(PH4)3W3Cl10 (R-3m) was studied in ML-r²SCAN, where its predicted band gap equals 1.06 eV.
Within ML-r²SCAN, K2LiMnH6 (Fm-3m) is found to have a predicted band gap of 0.12 eV.
Within ML-GGA-PBEsol, GaLu₄Po₃ (R3̄m) is found to have a predicted band gap of 0.00 eV.
CaZn2Ga (P-421m) was studied in ML-r²SCAN, where its predicted band gap equals 0.00 eV.
Within ML-r²SCAN, Mn₂PdTe₄ (Imma) is found to have a predicted band gap of 0.00 eV.
AlBa₃FO₄ (Pnma) was studied in ML-r²SCAN, where its predicted band gap equals 4.87 eV.
Within ML-r²SCAN, Mg4V7Fe15Se21S5 (Pm) is found to have a predicted band gap of 0.00 eV.
Mn₅Zr₃ (P4/mmm) was studied in ML-r²SCAN, where its predicted band gap equals 0.00 eV.
Within ML-r²SCAN+rVV10, B₂Cl₆F₈GaI₂₄Rb₃₁ (R3m) is found to have a predicted band gap of 3.74 eV.
Within ML-r²SCAN, ZrRu2Al10 (Cmcm) is found to have a predicted band gap of 0.00 eV.
Ba₆In₁₀Sn₅Sr₉ (P4₂/mcm) was studied in ML-r²SCAN, where its predicted band gap equals 0.00 eV.
Within ML-r²SCAN, C₄Sn₃Ta₂Ti₄ (P4̄2m) is found to have a predicted band gap of 0.00 eV.